Machine-learned estimates follow: all values approximate what the named method would give, and none is a calculation or measurement. Some random noise has been added.

Within the ML-predicted r2SCAN approximation, the solute segregation energy (energy with the dopant at its preferred interface site less that with it in the semiconductor) for the Ta5Si3/Si(111) heterointerface hosting a single zinc atom replacing Si (remark: an idealized interface) takes the value -1.80 eV.
For the N_Si substitutional defect at the buried interface of ZrMo2 (relaxed from COD 1522745)-covered Si(100) (remark: an idealized interface), the best-site segregation energy at the ML-predicted r2SCAN level of theory is -3.0 eV.
In ML-predicted r2SCAN, the best-site segregation energy (interface minus semiconductor interior) associated with silver at an interstitial site in the interfacial region of Re/Si(110) (remark: an idealized interface) is -1.83 eV.
ML-predicted r2SCAN predicts the bulk-to-interface transfer energy (dopant energy at the best interface site minus that in the semiconductor) for beryllium on a host lattice site in the interfacial region of GdSi2 (ThSi2 type)/Ge(111) (remark: an idealized interface) to be -0.9 eV.
With exchange and correlation described by ML-predicted r2SCAN, the segregation energy per atom (most stable interface position minus a position inside the semiconductor) for aluminum at a site normally held by Si at the interface of Ca5Ge3 (relaxed from COD 1525750) on Si(100) (remark: an idealized interface) is -1.05 eV.
System: gallium occupying one Si site at the boundary between Si(111) and a film of CoSi (remark: an idealized interface); functional: ML-predicted r2SCAN; segregation energy per dopant atom: -1.2 eV.
According to ML-predicted r2SCAN, the interface segregation energy (lowest-energy interface site minus semiconductor bulk site) for the a-SnO2/Si(100) heterointerface hosting a single gold interstitial (remark: an idealized interface; a learned potential made the glass) equals -1.63 eV.
Going by ML-predicted r2SCAN, the segregation energy (energy change on moving the dopant from inside the semiconductor to its most stable interface site) for one lithium atom in an interstitial position at the interface of Si(110) with an overlayer of V (remark: an idealized interface) should be -0.4 eV.
Density functional theory with ML-predicted r2SCAN puts the dopant segregation energy (positive if the dopant prefers the semiconductor interior to every interface site) for one sulfur atom in place of a host Ge atom at the plane of contact between PdSi and Ge(111) (remark: an idealized interface) at -2.34 eV.
The interfacial segregation energy (energy at the preferred interface site, taking the semiconductor interior as zero) that ML-predicted r2SCAN assigns to beryllium on the Si sublattice at an interface site in the BaGe6/Si(110) stack (remark: an idealized interface) is about -0.5 eV.
Q: What is the ML-predicted r2SCAN segregation energy (final minus initial energy as the dopant leaves the semiconductor interior for the best interface site) for a substitutional arsenic atom at the Ni2Ge (Co2Si type)/Ge(110) interface (remark: an idealized interface)? A: -1.4 eV.
[ML-predicted r2SCAN] The best-site segregation energy for the Y3Ge5 (AlB2 type with ordered vacancies)/Si(111) interface with the B_Si substitutional defect (remark: an idealized interface) is about -0.31 eV.
Result for the germanium-on-Si substitution at the buried interface of Ti3Cu4-covered Si(100) (remark: an idealized interface), ML-predicted r2SCAN level, segregation energy: -0.32 eV.
